* Ag6ZrWS8 (F-43m), S vacancy, in the growth that favours it most: ML-r2SCAN with HSE06 band edges (remark: further charges may be stable) formation energy with the Fermi level at midgap 2.1 eV
* InAs2Te3 (C2/m), N on Te's site, in the growth that favours it most: ML-r2SCAN+rVV10 with HSE06 band edges (remark: further charges may be stable) formation energy with the Fermi level at midgap 2.6 eV
* CsLaZnTe3 (Cmcm, orthorhombic), sodium-on-zinc substitution (Na_Zn): an ML model of the study of a defect (r2SCAN, against HSE06's band edges, with one trapped carrier's self-interaction removed) (remark: further charges may be stable) formation energy of the defect with the Fermi level at mid-gap, under growth conditions that favour it 0.0 eV
* Al2TiO5 (Pnma, orthorhombic), phosphorus-on-aluminum substitution (P_Al): an ML model of the study of a defect (r2SCAN, against HSE06's band edges, with one trapped carrier's self-interaction removed) (remark: further charges may be stable) formation energy of the defect with the Fermi level at mid-gap, under growth conditions that favour it -0.7 eV
* BaMgTe2 (Pnma, orthorhombic), lithium-on-magnesium substitution (Li_Mg), defect formation energy minimized over growth conditions: ML-r2SCAN+rVV10 with HSE06 band edges (remark: further charges may be stable) formation energy with the Fermi level at midgap -0.2 eV
* Rb13Ag2P5 (P63/mmc, hexagonal), phosphorus-on-silver antisite defect (P_Ag), defect formation energy minimized over growth conditions: ML-r2SCAN+rVV10 with HSE06 band edges (remark: further charges may be stable) formation energy with the Fermi level at midgap 0.3 eV
* MgTe (P63/mmc), Cu on Mg's site: an ML model of the study of a defect (r2SCAN+rVV10, against HSE06's band edges, with one trapped carrier's self-interaction removed) (remark: further charges may be stable) formation energy of the defect with the Fermi level at mid-gap, under growth conditions that favour it 0.8 eV
* LiAl3P2Se2 (P-4m2, tetragonal), aluminum-on-phosphorus antisite defect (Al_P), defect formation energy minimized over growth conditions: ML-r2SCAN with HSE06 band edges (remark: further charges may be stable) formation energy with the Fermi level at midgap 3.0 eV
* Zn3BeTe4 (P-43m, cubic), nickel-on-zinc substitution (Ni_Zn), defect formation energy minimized over growth conditions: ML-r2SCAN+rVV10 with HSE06 band edges (remark: further charges may be stable) formation energy with the Fermi level at midgap 0.6 eV
* Sm3Au3Bi4 (I-43d, cubic), terbium-on-samarium substitution (Tb_Sm), defect formation energy minimized over growth conditions: ML-r2SCAN+rVV10 with HSE06 band edges (remark: further charges may be stable) formation energy with the Fermi level at midgap 0.0 eV
* Ag2HfF6 (P-62m, hexagonal), titanium-on-hafnium substitution (Ti_Hf), defect formation energy minimized over growth conditions: ML-r2SCAN with HSE06 band edges (remark: further charges may be stable) formation energy with the Fermi level at midgap 1.2 eV
* Mg3SbN (P63/mmc, hexagonal), nitrogen self-interstitial (N_i), defect formation energy minimized over growth conditions: ML-r2SCAN+rVV10 with HSE06 band edges (remark: further charges may be stable) formation energy with the Fermi level at midgap 2.7 eV
* Mg3CaTe4 (P-43m, cubic), fluorine-on-tellurium substitution (F_Te): an ML model of the study of a defect (r2SCAN+rVV10, against HSE06's band edges, with one trapped carrier's self-interaction removed) (remark: further charges may be stable) formation energy of the defect with the Fermi level at mid-gap, under growth conditions that favour it 1.4 eV
* ScAl7O12 (R-3, rhombohedral), aluminum self-interstitial (Al_i), defect formation energy minimized over growth conditions: ML-r2SCAN with HSE06 band edges (remark: further charges may be stable) formation energy with the Fermi level at midgap 1.6 eV
* CuSCN (P63mc, hexagonal), phosphorus-on-sulfur substitution (P_S): an ML model of the study of a defect (r2SCAN, against HSE06's band edges) (remark: further charges may be stable) formation energy of the defect with the Fermi level at mid-gap, under growth conditions that favour it 1.1 eV
* Cu5(BO3)3F (Pnma, orthorhombic), beryllium-on-boron substitution (Be_B), defect formation energy minimized over growth conditions: ML-r2SCAN with HSE06 band edges (remark: further charges may be stable) formation energy with the Fermi level at midgap 1.1 eV
* Zn2TiO4 (P4322), Fe on Zn's site, in the growth that favours it most: ML-r2SCAN with HSE06 band edges (remark: further charges may be stable) formation energy with the Fermi level at midgap -0.6 eV
* CsGdHgS3 (Cmcm), Cs vacancy, in the growth that favours it most: ML-r2SCAN with HSE06 band edges (remark: further charges may be stable) formation energy with the Fermi level at midgap 0.4 eV
* ZnGeP2 (I-42d), Sn on Zn's site, in the growth that favours it most: ML-r2SCAN with HSE06 band edges (remark: further charges may be stable) formation energy with the Fermi level at midgap 1.3 eV
* CaCdSn2BiAs5 (P1), N on As's site, in the growth that favours it most: ML-r2SCAN+rVV10 with HSE06 band edges (remark: further charges may be stable) formation energy with the Fermi level at midgap 2.1 eV
* Y4In4SbAs7 (F-43m), Mg on In's site, in the growth that favours it most: ML-r2SCAN with HSE06 band edges (remark: further charges may be stable) formation energy with the Fermi level at midgap 0.3 eV
* ZnSiAsP (Cc, monoclinic), lithium-on-zinc substitution (Li_Zn), defect formation energy minimized over growth conditions: ML-r2SCAN with HSE06 band edges (remark: further charges may be stable) formation energy with the Fermi level at midgap 0.3 eV
* TbSbO4 (C2/c, monoclinic), antimony vacancy (V_Sb), defect formation energy minimized over growth conditions: ML-r2SCAN with HSE06 band edges (remark: further charges may be stable) formation energy with the Fermi level at midgap 6.8 eV
* RbBSe3 (P21/c), F on Se's site, in the growth that favours it most: ML-r2SCAN+rVV10 with HSE06 band edges (remark: further charges may be stable) formation energy with the Fermi level at midgap 1.1 eV
* GaAl3Sb4 (P-43m, cubic), oxygen-on-aluminum substitution (O_Al): an ML model of the study of a defect (r2SCAN+rVV10, against HSE06's band edges) (remark: further charges may be stable) formation energy of the defect with the Fermi level at mid-gap, under growth conditions that favour it 3.7 eV
* BaHgSe2 (Pmc21, orthorhombic), lanthanum-on-barium substitution (La_Ba), defect formation energy minimized over growth conditions: ML-r2SCAN+rVV10 with HSE06 band edges (remark: further charges may be stable) formation energy with the Fermi level at midgap -0.3 eV
* AgIn2AsSe2 (I-4m2), As vacancy, in the growth that favours it most: ML-r2SCAN+rVV10 with HSE06 band edges (remark: further charges may be stable) formation energy with the Fermi level at midgap 2.3 eV
* Sr6(O2)7 (C2/m), Sr on O's site, in the growth that favours it most: ML-r2SCAN with HSE06 band edges (remark: further charges may be stable) formation energy with the Fermi level at midgap 3.1 eV
* C4H4O2 (P-1, triclinic), nickel interstitial defect (Ni_i): an ML model of the study of a defect (r2SCAN, against HSE06's band edges) (remark: further charges may be stable) formation energy of the defect with the Fermi level at mid-gap, under growth conditions that favour it 2.7 eV
* Ag2Zn3F8 (C2/m, monoclinic), gold-on-zinc substitution (Au_Zn), defect formation energy minimized over growth conditions: ML-r2SCAN with HSE06 band edges (remark: further charges may be stable) formation energy with the Fermi level at midgap 0.6 eV
* BaSr2O3 (Immm, orthorhombic), chlorine-on-oxygen substitution (Cl_O), defect formation energy minimized over growth conditions: ML-r2SCAN with HSE06 band edges (remark: further charges may be stable) formation energy with the Fermi level at midgap 0.2 eV
* MgInTeS (P63mc), interstitial H: an ML model of the study of a defect (r2SCAN, against HSE06's band edges) (remark: further charges may be stable) formation energy of the defect with the Fermi level at mid-gap, under growth conditions that favour it 1.3 eV